1. SrHf0.75Ti0.25O3/Ba0.5Sr0.5Zr0.75Sn0.25O3 heterostructure, pseudomorphic on SrTiO3(001): an ML model of a dielectric-dependent hybrid with spin–orbit coupling (remark: this method failed a lab check) band offset VBM(SrHf0.75Ti0.25O3) − VBM(Ba0.5Sr0.5Zr0.75Sn0.25O3) 0.26 eV